Machine-learning estimates for materials that may not exist

## amorphous Ge11S80Se9
ML-r2SCAN+rVV10 results
remark: a learned potential made the glass
density: 2.43 g/cm³

## amorphous silicon aluminum yttrium oxynitride (Si0.63Al0.32Y0.05O1.32N0.33)
ML-r2SCAN+rVV10 results
remark: a learned potential made the glass
density: 2.83 g/cm³